Estimated by a model fitted to DFT

1. beta-Ga2O3 (C2/m), pair made of Li in an interstitial position and a vacant Ga site (Li_i–Va_Ga): estimated DFT-HSE06 association energy ((Va_Ga-Li_i)[0] formed from Va_Ga[-1] + Li_i[+1], isolated defects minus complex) 1.69 eV
2. 4H-SiC, pair made of Ni in an interstitial position and a Lu-on-C substitution (Ni_i–Lu_C): surrogate DFT-HSE06 association energy ((Lu_C-Ni_i)[+1] formed from Lu_C[+1] + Ni_i[0], isolated defects minus complex) 1.34 eV
3. alpha-quartz SiO2 (P3221), As on O's site next to Ca on Si's site: ML-estimated DFT-HSE06 association energy ((As_O-Ca_Si)[0] formed from As_O[+1] + Ca_Si[-1], isolated defects minus complex) 4.92 eV
4. wurtzite GaN, pair made of Li in an interstitial position and a Ta-on-Ga substitution (Li_i–Ta_Ga): ML-DFT-HSE06 association energy ((Ta_Ga-Li_i)[+3] formed from Ta_Ga[+2] + Li_i[+1], isolated defects minus complex) -0.83 eV